Predictions of a model fitted to DFT for materials that may not exist

ML-r2SCAN+rVV10 with HSE06 band edges gives the Pt(111)–ML ZrS3 interface (remark: this method failed a lab check) an electron barrier of 0.32 eV.
ML-r2SCAN+rVV10 with HSE06 band edges gives I4/mcm TiSb2(101) on P-31m BaSb2O6(10-11) (remark: this method failed a lab check) an electron barrier of 0.67 eV.
ML-r2SCAN with HSE06 band edges gives a TaPd3 contact to Si(001), with interfacial Zn (remark: this method failed a lab check) an electron barrier of 0.59 eV.
ML-r²SCAN gives the (11-26) surface of Sm2Ni3Zn (space group R-3m) a work function of 3.17 eV.
ML-r2SCAN+U+rVV10 predicts that VTl4Cl7 (space group C2/m) has an electron effective mass of 15.0 m_e.
ML-r2SCAN with HSE06's shift gives amorphous B43Mg39Si18 oxide (remark: a learned potential made the glass; this method failed a lab check) a predicted Tauc gap of 6.54 eV.
ML-HSE06 predicts that a P antisite on the Sb site in MgSiSbP (space group I2_12_12_1) (remark: further charges may be stable) has a transition level above valence band (+1/0) of 0.01 eV.
ML-r²SCAN predicts that Zr6InSb2 (space group P-62m) has a plasma frequency of 2.03 eV.
ML-RPBE gives an AgCu7Zr8As8(041) slab (space group Cmcm) an adsorption energy of H by RPBE of -0.64 eV.
ML-r²SCAN gives Zr2Mn3Si2GeW4 (space group P1) a predicted band gap of 0.00 eV.
ML-r2SCAN+rVV10 gives CdK2Fr2As2 (space group P2_13) a hole mass of 2.77 m_e.
ML-r²SCAN gives Ca6Lu4P10Pd5Au5 (space group I4/mmm) a plasma frequency of 2.73 eV.